Output of a DFT surrogate:

1. Mn(SCN)2·4H2O (P2_1/c, #14): ML-r2SCAN+rVV10 shifted to the HSE06 gap refractive index in the long-wavelength limit 1.68
2. RbSc8Mn8Tl7Se24 (R3): ML-r2SCAN+rVV10 shifted to the HSE06 gap refractive index in the long-wavelength limit 2.80
3. CaPuO2I (P2_1/m, #11): ML-r2SCAN shifted to the HSE06 gap refractive index in the long-wavelength limit 1.96
4. RbPuF4 (P2_1/c, #14): ML-r2SCAN+rVV10 shifted to the HSE06 gap refractive index in the long-wavelength limit 1.515
5. RbZnAs (P3m1, #156): ML-r2SCAN+rVV10 shifted to the HSE06 gap refractive index in the long-wavelength limit 2.79
6. Ce12H17NO7 (C2, #5): ML-r2SCAN+rVV10 shifted to the HSE06 gap refractive index in the long-wavelength limit 2.37
7. Rb4Y3SbS8 (P1): ML-r2SCAN+rVV10 shifted to the HSE06 gap refractive index in the long-wavelength limit 2.27
8. Tl2TcCl6 (Fm-3m, #225): ML-r2SCAN+rVV10 shifted to the HSE06 gap refractive index in the long-wavelength limit 2.13
9. Cs2RbV3F12 (P-1): ML-r2SCAN+U shifted to the HSE06 gap refractive index in the long-wavelength limit 1.516
10. CsK2MnCl5 (I4/mcm, #140): ML-r2SCAN+U+rVV10 shifted to the HSE06 gap refractive index in the long-wavelength limit 1.64
11. Na2TiSe3 (C2/m, #12): ML-r2SCAN shifted to the HSE06 gap refractive index in the long-wavelength limit 2.90
12. LaS3 (Cmcm, #63): ML-r2SCAN+rVV10 shifted to the HSE06 gap refractive index in the long-wavelength limit 2.56